Rough figures, taken from calculations and perturbed at random.

Note that the approximate r²SCAN+rVV10 with HSE06 band edges valence band offset (MgSiAs₂ relative to CuFeO₂) for a tetragonal MgSiAs₂(101)/rhombohedral CuFeO₂(011̄2) junction is 0.03 eV.
Approximate r²SCAN+rVV10 with HSE06 band edges puts the valence band offset (ZrO₂ relative to InPO₄) for a t-ZrO₂(100)/orthorhombic InPO₄(011) junction at 0.98 eV.
The short answer is that the approximate r²SCAN+rVV10 with HSE06 band edges valence band offset (MoS₂ relative to HfO₂) for a rhombohedral MoS₂(0001)/cubic HfO₂(111) junction is about 2.5 eV.
In the case of a monoclinic Ta₂O₅(111)/orthorhombic Sr₂Si(100) junction, the valence band offset (Ta₂O₅ relative to Sr₂Si) from approximate r²SCAN+rVV10 with HSE06 band edges is about -3.32 eV.
For a tetragonal SmSF(001)/monoclinic PbTi₃O₇(001) junction (remark: 4f levels left out), we find the approximate r²SCAN+rVV10 with HSE06 band edges valence band offset (SmSF relative to PbTi₃O₇) to be about 0.75 eV.
Question: For a t-ZrO₂(100)/cubic Mg₂Ge(110) junction, what is the valence band offset (ZrO₂ relative to Mg₂Ge) in approximate r²SCAN+rVV10 with HSE06 band edges? Answer: about -4.6 eV.
In this work, the valence band offset (InSe relative to Te) for a rhombohedral InSe(0001)/trigonal Te(101̄0) junction at the approximate r²SCAN+rVV10 with HSE06 band edges level is -0.4 eV.
Method: approximate r²SCAN+rVV10 with HSE06 band edges; property: valence band offset (ZnS relative to YF₃); structure: F-43m ZnS(110) on Pnma YF3(010); value: about 3.8 eV.
The approximate r²SCAN+rVV10 with HSE06 band edges functional places the valence band offset (Cs₂PtC₂ relative to ZrO₂) for a trigonal Cs₂PtC₂(101̄0)/polar orthorhombic ZrO₂(210) junction at about 2.9 eV.
Approximate r²SCAN+rVV10 with HSE06 band edges puts the valence band offset (La₂O₂Se relative to PbBrF) for a trigonal La₂O₂Se(011̄1)/matlockite-type PbBrF(001) junction at 1.13 eV.
Note on a hexagonal YCuO₂(112̄0)/trigonal Te(101̄0) junction: valence band offset (YCuO₂ relative to Te) with approximate r²SCAN+rVV10 with HSE06 band edges is -0.60 eV.
The approximate r²SCAN+rVV10 with HSE06 band edges number for the valence band offset (SrO relative to Mg₃Nb₆O₁₁) of Fm-3m SrO(100) on P-3m1 Mg3Nb6O11(11-20) is -2.7 eV.
With the approximate r²SCAN+rVV10 with HSE06 band edges functional, the valence band offset (AuBr relative to CrN) for P42/ncm AuBr(001) on Fm-3m CrN(100) works out to about -0.60 eV.
The short answer is that the approximate r²SCAN+rVV10 with HSE06 band edges valence band offset (ZrS₃ relative to ZnTe) for P21/m ZrS3(001) on F-43m ZnTe(110) is -1.06 eV.
The approximate r²SCAN+rVV10 with HSE06 band edges prediction for the valence band offset (Gd₃NbO₇ relative to AlGaN₂) of an orthorhombic Gd₃NbO₇(010)/orthorhombic AlGaN₂(100) [wurtzite (11-20)] junction (remark: 4f levels left out) is about 0.02 eV.
Question: For a monoclinic As₂Te₃(100)/cubic SrTiO₃(100) junction, what is the valence band offset (As₂Te₃ relative to SrTiO₃) in approximate r²SCAN+rVV10 with HSE06 band edges? Answer: about 1.9 eV.
For an orthorhombic ZnSb(010)/tetragonal BaCu₂O₂(112) junction, the valence band offset (ZnSb relative to BaCu₂O₂) expected from approximate r²SCAN+rVV10 with HSE06 band edges is about 1.5 eV.
